- Zr (space group #194), dilute-limit In incorporation: ML-r2SCAN heat of solution from its element -0.91 eV
- Co (space group P63/mmc), dilute Pd solute: ML-r2SCAN heat of solution from its element 0.40 eV
- bcc Ta, dilute-limit Nb incorporation: ML-r2SCAN heat of solution from its element 0.06 eV
- Au, dilute-limit Sc incorporation: ML-r2SCAN heat of solution from its element -2.52 eV
- fcc Ga, dilute-limit Hf incorporation: ML-r2SCAN heat of solution from its element -0.98 eV
- Ag, dilute-limit Ga incorporation: ML-r2SCAN heat of solution from its element -0.03 eV
- Nb (space group Im-3m), dilute Mn solute: ML-r2SCAN heat of solution from its element 0.19 eV
- W, dilute-limit Hf incorporation: ML-r2SCAN heat of solution from its element -0.17 eV
- Pd (space group Fm-3m), dilute Zn solute: ML-r2SCAN heat of solution from its element -1.49 eV
- Rh (space group Fm-3m), dilute Nb solute: ML-r2SCAN heat of solution from its element -2.01 eV